A fitted model's guesses (not calculations):

With ML-r2SCAN+rVV10, we obtain for KTi5Te10 [P-1, no. 2] a cohesive energy E_c of 4.07 eV/atom. With ML-r2SCAN meta-GGA, we obtain for CsRh3Ru2Sn [I4/mmm, no. 139] a cohesive energy E_c of 4.66 eV/atom. With ML-r2SCAN meta-GGA, we obtain for SrFe2H6 [P41212, no. 92] a cohesive energy E_c of 2.99 eV/atom. Calculations on Hf2O [I4/mcm, no. 140] with ML-r2SCAN meta-GGA yield a cohesive energy E_c of 7.09 eV/atom. With ML-r2SCAN meta-GGA, we obtain for Na4HgAs2 [Cc, no. 9] a cohesive energy E_c of 2.02 eV/atom. With ML-r2SCAN+rVV10, we obtain for CaSb25MnThSe18S3 [P1] a cohesive energy E_c of 3.19 eV/atom. Calculations on WRuCoGa [F-43m, no. 216] with ML-r2SCAN meta-GGA yield a cohesive energy E_c of 5.60 eV/atom. Calculations on LiWO3 [Pm-3m, no. 221] with ML-r2SCAN+rVV10 yield a cohesive energy E_c of 6.08 eV/atom.